TaNb2Zn (space group P4/mmm, no. 123)
functional: ML-DFT-r2SCAN
highest plasma frequency: 5.37 eV

MnCo2Al4 (space group R-3m)
functional: ML-DFT-r2SCAN
states at Fermi level: 0.325 per eV per atom